Estimated by a model fitted to DFT

Calculations on cubic LaS(100) deposited on cubic LiTl(110) with ML-estimated r2SCAN+rVV10 yield an ideal work of separation of 0.89 J/m^2.
With ML-estimated r2SCAN+rVV10, we obtain for hexagonal TaB<sub>2</sub>(10-12) deposited on tetragonal HfSiO<sub>4</sub>(100) (remark: this method failed a lab check: work of separation) an ideal work of separation of 1.2 J/m^2.
Calculations on cubic NdMg<sub>2</sub>(100) deposited on cubic K(100) with ML-estimated r2SCAN+rVV10 yield an ideal work of separation of 0.69 J/m^2.
With ML-estimated r2SCAN+rVV10, we obtain for P6/mmm ZrB2(11-20) on R-3m Bi(0001) an ideal work of separation of 1.31 J/m^2.
Calculations on hexagonal PdTe(10-10) deposited on orthorhombic DyCl<sub>3</sub>(010) with ML-estimated r2SCAN+rVV10 (remark: this method failed a lab check: work of separation) yield an ideal work of separation of 0.16 J/m^2.
Calculations on monoclinic TaSe<sub>3</sub>(10-1) deposited on hexagonal Hf<sub>2</sub>S(0001) with ML-estimated r2SCAN+rVV10 yield an ideal work of separation of 3.13 J/m^2.
With ML-estimated r2SCAN+rVV10, we obtain for monoclinic MoO<sub>2</sub>(10-1) deposited on hexagonal K<sub>3</sub>Bi(0001) (remark: this method failed a lab check: work of separation) an ideal work of separation of 1.01 J/m^2.
With ML-estimated r2SCAN+rVV10, we obtain for cubic ZrW<sub>2</sub>(110) deposited on rhombohedral MgTiO<sub>3</sub>(01-12) (remark: this method failed a lab check: work of separation) an ideal work of separation of 2.34 J/m^2.
Calculations on orthorhombic MgGeN<sub>2</sub>(010) deposited on tetragonal ZnGa<sub>2</sub>S<sub>4</sub>(100) with ML-estimated r2SCAN+rVV10 yield an ideal work of separation of 0.86 J/m^2.
With ML-estimated r2SCAN+rVV10, we obtain for Pbcn W2C(101) on I41/amd TbPO4(100) (remark: this method failed a lab check: work of separation) an ideal work of separation of 1.7 J/m^2.
With ML-estimated r2SCAN+rVV10, we obtain for cubic NbO(110) deposited on tetragonal AgLaOS(102) (remark: this method failed a lab check: work of separation) an ideal work of separation of 1.77 J/m^2.
With ML-estimated r2SCAN+rVV10, we obtain for cubic ScSb(100) deposited on rhombohedral Pt<sub>3</sub>Te<sub>4</sub>(0001) an ideal work of separation of 0.46 J/m^2.
With ML-estimated r2SCAN+rVV10, we obtain for hexagonal MoTe<sub>2</sub>(0001) deposited on rhombohedral GaGeTe(0001) an ideal work of separation of 0.25 J/m^2.
Calculations on hexagonal BaAg<sub>5</sub>(0001) deposited on hexagonal Ti<sub>3</sub>Al(0001) with ML-estimated r2SCAN+rVV10 yield an ideal work of separation of 2.87 J/m^2.
With ML-estimated r2SCAN+rVV10, we obtain for cubic ErMg(100) deposited on tetragonal Mo<sub>2</sub>N(001) an ideal work of separation of 3.12 J/m^2.
With ML-estimated r2SCAN+rVV10, we obtain for hexagonal Ta<sub>3</sub>AlC<sub>2</sub>(0001) deposited on tetragonal IrO<sub>2</sub>(110) an ideal work of separation of 4.86 J/m^2.
With ML-estimated r2SCAN+rVV10, we obtain for rhombohedral CuInO<sub>2</sub>(01-12) deposited on cubic DyNiSb(100) an ideal work of separation of 1.97 J/m^2.
With ML-estimated r2SCAN+rVV10, we obtain for trigonal PdTe<sub>2</sub>(0001) deposited on cubic Pd(111) an ideal work of separation of 2.39 J/m^2.
With ML-estimated r2SCAN+rVV10, we obtain for cubic Y<sub>2</sub>C<sub>3</sub>(110) deposited on cubic CuI(110) (remark: this method failed a lab check: work of separation) an ideal work of separation of 1.61 J/m^2.
Calculations on hexagonal GaS(0001) deposited on tetragonal CaCrO<sub>4</sub>(100) with ML-estimated r2SCAN+rVV10 yield an ideal work of separation of 0.3 J/m^2.
With ML-estimated r2SCAN+rVV10, we obtain for cubic CdSe(110) deposited on tetragonal Si<sub>3</sub>Ge(112) [diamond structure (110)] an ideal work of separation of 1.23 J/m^2.
Calculations on cubic SmRh(111) deposited on rhombohedral PdCoO<sub>2</sub>(0001) with ML-estimated r2SCAN+rVV10 yield an ideal work of separation of 4.62 J/m^2.
Calculations on monoclinic CuAl(10-1) deposited on orthorhombic BaH<sub>2</sub>(001) with ML-estimated r2SCAN+rVV10 (remark: this method failed a lab check: work of separation) yield an ideal work of separation of 1.2 J/m^2.
Calculations on the W<sub>5</sub>Si<sub>3</sub>(101) (W5Si3 type)–La(001) interface with ML-estimated r2SCAN+rVV10 (remark: this method has passed no lab check, and failed one on pairs that react) yield an ideal work of separation of 3.29 J/m^2.
Calculations on Rh(111) on TiB(210) (FeB structure) with ML-estimated r2SCAN+rVV10 (remark: this method has passed no lab check, and failed one on pairs that react) yield an ideal work of separation of 5.39 J/m^2.
Calculations on tetragonal Pd<sub>4</sub>S(001) deposited on cubic Cu(110) with ML-estimated r2SCAN+rVV10 yield an ideal work of separation of 3.6 J/m^2.
Calculations on tetragonal MoSi<sub>2</sub>(001) deposited on hexagonal Hf(0001) with ML-estimated r2SCAN+rVV10 yield an ideal work of separation of 4.44 J/m^2.
Calculations on trigonal BaZnO<sub>2</sub>(0001) deposited on rhombohedral Al<sub>6</sub>Ge<sub>5</sub>(10-11) with ML-estimated r2SCAN+rVV10 yield an ideal work of separation of 1.69 J/m^2.
With ML-estimated r2SCAN+rVV10, we obtain for the MgTiO<sub>3</sub>(0001) (ilmenite type)–Pt(001) interface (remark: this method failed a lab check: a work of adhesion's change between two substrates) an ideal work of separation of 1.05 J/m^2.
With ML-estimated r2SCAN+rVV10, we obtain for cubic LiTl(110) deposited on cubic Co<sub>2</sub>MnGa(100) an ideal work of separation of 2.36 J/m^2.
With ML-estimated r2SCAN+rVV10, we obtain for tetragonal TaRu(101) deposited on trigonal MgCl<sub>2</sub>(0001) (remark: this method failed a lab check: work of separation) an ideal work of separation of 0.28 J/m^2.
With ML-estimated r2SCAN+rVV10, we obtain for cubic TiRu(111) deposited on cubic Rb<sub>2</sub>O(111) (remark: this method failed a lab check: work of separation) an ideal work of separation of 0.82 J/m^2.